amorphous Si48Nb35Zr11Ti6 oxide / ML-r²SCAN+rVV10 (remark: a learned potential made the glass) / Young modulus 65 GPa